Machine-learning estimates, not calculations

When the first-neighbour pair formed by one Fe atom in place of a host Hf atom and the F_O substitutional defect in polar orthorhombic HfO2 (Pca21) is calculated with ML-predicted HSE06, the binding energy (positive if they attract) (F_O(+1) + Fe_Hf(+1) → F_O–Fe_Hf(+2)) is -0.06 eV. We ran ML-estimated HSE06 on a nearest-neighbor pair of a Be_i interstitial and lanthanum replacing a tungsten atom in 2H-WSe2 and found that its binding energy (positive if they attract) (between neutral defects) is 2.42 eV. We ran ML-predicted HSE06 hybrid DFT on the yttrium self-interstitial paired with an interstitial vanadium atom in cubic Y<sub>2</sub>O<sub>3</sub> and found that its binding energy (positive if they attract) (vanadium_i(+3) + Y_i(+3) → vanadium_i–Y_i(+6)) is -1.93 eV. When one Na atom in place of a host Si atom adjacent to Li on the Si sublattice in β-Si3N4 is calculated with surrogate HSE06, the association energy for Li_Si(-1) + Na_Si(0) → Li_Si–Na_Si(-1) is 2.26 eV. When a complex of magnesium at a molybdenum site and titanium substituting for molybdenum in bulk 2H-MoS2 is calculated with ML-HSE06, the complex binding energy for total charge -2 is 0.31 eV. When a carbon atom occupying a gallium site next to a S_As substitution in zinc-blende GaAs is calculated with estimated HSE06, the stabilization energy of the pair in C_Ga(-1) + S_As(+1) → C_Ga–S_As(0) is 1.11 eV. We ran surrogate HSE06 on Sc on the Si sublattice next to O at a site normally held by Si in 4H-SiC and found that its binding energy (positive if they attract) (between neutral defects) is 2.11 eV. We ran surrogate HSE on a defect pair of boron on the germanium site and a vanadium interstitial in zinc-blende Si0.5Ge0.5 (modeled as an ordered alloy) and found that its Eb (neutral defects, > 0 is attractive) is 1.4 eV. When a complex of Ge on the Ga sublattice and substitutional Zn on the Ga site at nearest-neighbour separation in β-Ga2O3 is calculated with estimated HSE06, the binding energy with the Fermi level at the conduction band's bottom is 0.52 eV. When an extra Ni atom between lattice sites next to one Zr atom in place of a host In atom in zinc-blende InP is calculated with ML-HSE06, the E_B (neutral) is 0.09 eV. When a germanium atom occupying an aluminum site paired with a F_i interstitial in θ-Al2O3 (C2/m) is calculated with ML-predicted HSE06, the complex binding energy for total charge 0 is 0.69 eV. When a nearest-neighbor pair of a Fe atom at an interstitial site and S replacing an O atom in HfZrO4 (Pc) (an ordered alloy) is calculated with estimated HSE06, the pair binding energy at total charge +1 is 0.36 eV. We ran surrogate HSE06 on Zn in place of one Sn atom next to interstitial Na in rutile SnO2 and found that its binding energy (positive if they attract) (Fermi level at mid-gap) is 1.4 eV. When a Cu atom at an interstitial site beside substitutional Nb on the Ti sublattice in rutile TiO2 is calculated with estimated HSE06, the charge-conserving binding energy for Nb_Ti(+1) + Cu_i(+1) → Nb_Ti–Cu_i(+2) is 0.06 eV. We ran estimated HSE06 on the C vacancy in the first coordination shell of substitutional Pt on the C site in diamond and found that its complex binding energy for total charge -1 is 9.05 eV. When the N_Ge substitutional defect with Cr at an interstitial site as its nearest neighbour in diamond-cubic Ge is calculated with ML-estimated HSE06, the complex binding energy for total charge +1 is 1.67 eV. When the nearest-neighbour configuration of an interstitial H atom and an interstitial K atom in CuAu-I ordered InGaAs2 (an ordered alloy) is calculated with ML-predicted HSE06, the binding energy for all-neutral constituents is -0.04 eV. When the 1NN complex of a single Sc atom replacing Zn with a vacant Zn site in wurtzite ZnO is calculated with ML-HSE06, the binding energy at E_F = the valence band's top is -0.02 eV. When a complex of Ba replacing a Zr atom and F in place of one O atom in monoclinic ZrO2 is calculated with estimated HSE06, the binding energy (positive if they attract) (Fermi level at mid-gap) is 0.9 eV. When a Cu interstitial next to interstitial F in wurtzite GaN is calculated with surrogate HSE06, the binding energy for Cu_i(+1) + F_i(+1) → Cu_i–F_i(+2) is 0.51 eV. When Na in an interstitial position paired with vanadium in an interstitial position in quartz (O₂Si) (#154) is calculated with ML-HSE, the binding energy (energy released on pairing) for Naᵢ• + vanadiumᵢ•• -> (Naᵢ–vanadiumᵢ)••• is -1.48 eV. When B occupying one Zn site and a single Ga atom replacing Zn side by side in crystalline InGaZnO4, with Ga and Zn ordered in rows is calculated with ML-predicted HSE06, the binding energy associated with B_Zn(+1) + Ga_Zn(+1) → B_Zn–Ga_Zn(+2) is -0.24 eV. When Br replacing an O atom paired with a Cl interstitial in HfSiO4 (I41/amd) is calculated with ML-predicted HSE06, the charge-conserving binding energy for Br_O(-1) + Cl_i(-1) → Br_O–Cl_i(-2) is 0.57 eV. When the Y_Si-Li_i pair in zircon, ZrSiO4 is calculated with ML-estimated HSE06, the binding energy (positive if they attract) (Y_Si(0) + Li_i(+1) → Y_Si–Li_i(+1)) is 0.43 eV. When the W-on-Al substitution and Li substituting for Al side by side in wurtzite AlN is calculated with surrogate HSE06, the complex binding energy with E_F at the conduction band's bottom is -0.58 eV. We ran surrogate HSE06 on the B_Ga-Ge_Ga pair in zinc-blende GaSb and found that its binding energy for E_F pinned at the valence band's top is -0.01 eV. When Ag on Mg's site next to interstitial C in rock-salt MgO is calculated with ML-estimated HSE06, the binding energy associated with Ag_Mg(-1) + C_i(0) → Ag_Mg–C_i(-1) is 0.66 eV. We ran ML-estimated HSE06 on Y on Sn's site next to interstitial C in litharge-type SnO and found that its charge-neutral pair binding energy is 0.43 eV. When the 1NN complex of the Sn_Ge substitutional defect with a single Mn interstitial in rutile GeO2 (P42/mnm) is calculated with surrogate HSE06, the reaction energy gain for Sn_Ge(0) + Mn_i(+1) → Sn_Ge–Mn_i(+1) is 0.08 eV. When the Hf_Si-Cl_i pair in diamond cubic Si (Fd-3m) is calculated with estimated HSE06, the binding energy with the Fermi level at the valence band's top is 0.51 eV. When a complex of indium replacing a zinc atom and silicon at a selenium site in zinc-blende ZnSe is calculated with surrogate HSE06, the binding energy of the 0 complex is 0.8 eV. When Ba on Ti's site next to interstitial Cr in tetragonal SrTiO3 (I4/mcm) is calculated with estimated HSE06, the fixed-charge binding energy (q = +1) is 0.52 eV.